Estimates for ideal, clean interfaces

Task: estimate the surrogate r²SCAN+rVV10 result for the NdSb(100) [Fm-3m]/NbN(100) [Fm-3m] interface.
Answer: separation work 1.31 J/m2

Task: estimate the surrogate r²SCAN+rVV10 result for the HfB12(100) [Fm-3m]/NbC(100) [Fm-3m] interface.
Answer: separation work 3.18 J/m2

Task: estimate the surrogate r²SCAN+rVV10 result for P-3m1 CaZn2As2(0001) on I4/mcm RbN3(100).
Answer: separation work 0.5 J/m2

Q: What does surrogate r²SCAN+rVV10 give for the TiAl3(101) [I4/mmm]/Pt3Ge2(001) [Pnma] interface?
A: The separation work is 3.29 J/m2.

Q: What does surrogate r²SCAN+rVV10 give for the LiTl(111) [Pm-3m]/YCu5(0001) [P6/mmm] interface?
A: The separation work is 2.31 J/m2.

Q: What does surrogate r²SCAN+rVV10 give for the ZrW2(111) [Fd-3m]/NaI(100) [Fm-3m] interface (remark: this method failed a lab check: work of separation)?
A: The separation work is 0.84 J/m2.

Q: What does surrogate r²SCAN+rVV10 give for the NiAl(110) [Pm-3m]/AgGaSe2(101) [I-42d] interface (remark: this method failed a lab check: work of separation)?
A: The separation work is 1.44 J/m2.

Task: estimate the surrogate r²SCAN+rVV10 result for δ-MoN-type MoN(0001) covered by Sb(0001) (remark: this method has passed no lab check, and failed one on pairs that react).
Answer: ideal work of separation (W_sep) 0.71 J/m2

Q: What does surrogate r²SCAN+rVV10 give for the BaMgF4(010) [Cmc21]/Y2Ti2O7(110) [Fd-3m] interface?
A: The separation work is 0.74 J/m2.

Q: What does surrogate r²SCAN+rVV10 give for calcite-type CaCO3(10−14) covered by Ce(001) (remark: this method failed a lab check: a work of adhesion's change between two substrates)?
A: The ideal work of separation (W_sep) is 0.81 J/m2.

Q: What does surrogate r²SCAN+rVV10 give for the Ba3Nb2O8(01-12) [R-3m]/FeAs2(001) [Pnnm] interface?
A: The separation work is 0.85 J/m2.

Q: What does surrogate r²SCAN+rVV10 give for the Ni2In3(0001) [P-3m1]/CdF2(111) [Fm-3m] interface (remark: this method failed a lab check: work of separation)?
A: The separation work is 0.79 J/m2.

Q: What does surrogate r²SCAN+rVV10 give for Cr(110) on WSi2(001) (molybdenum disilicide structure) (remark: this method has passed no lab check, and failed one on pairs that react)?
A: The ideal work of separation (W_sep) is 4.01 J/m2.

Q: What does surrogate r²SCAN+rVV10 give for the Bi2Ru2O7(111) [Fd-3m]/RbSmO2(0001) [R-3m] interface (remark: this method failed a lab check: work of separation)?
A: The separation work is 0.72 J/m2.

Q: What does surrogate r²SCAN+rVV10 give for the Pt(111) [Fm-3m]/ZnS(100) [F-43m] interface (remark: this method failed a lab check: work of separation)?
A: The separation work is 2.26 J/m2.

Q: What does surrogate r²SCAN+rVV10 give for the Gd2BiO2(001) [I4/mmm]/ScAs(100) [Fm-3m] interface?
A: The separation work is 1.66 J/m2.

Task: estimate the surrogate r²SCAN+rVV10 result for P63/mmc Be(0001) on R-3c Ga2O3(0001) (remark: this method failed a lab check: work of separation).
Answer: separation work 1.24 J/m2

Q: What does surrogate r²SCAN+rVV10 give for Pm-3m SrTl(100) on P42/mnm TiO2(100) (remark: this method failed a lab check: work of separation)?
A: The separation work is 1.71 J/m2.

Task: estimate the surrogate r²SCAN+rVV10 result for the Ta3Al2C(110) [P4132]/NbO(110) [Pm-3m] interface.
Answer: separation work 3.24 J/m2

Task: estimate the surrogate r²SCAN+rVV10 result for the Mo3Ge(100) [Pm-3n]/TaMoN(001) [P4/nmm] interface.
Answer: separation work 2.35 J/m2

Task: estimate the surrogate r²SCAN+rVV10 result for the Cs2O(0001) [R-3m]/GaS(0001) [P63/mmc] interface.
Answer: separation work 0.31 J/m2

Task: estimate the surrogate r²SCAN+rVV10 result for Pm-3m ScPt(111) on Pm-3n W(111).
Answer: separation work 4.09 J/m2

Task: estimate the surrogate r²SCAN+rVV10 result for the MnSb(10-10) [P63/mmc]/Nb(110) [Im-3m] interface.
Answer: separation work 2.75 J/m2

Q: What does surrogate r²SCAN+rVV10 give for P21/c As2Se3(010) on P3121 Te(10-10)?
A: The separation work is 0.32 J/m2.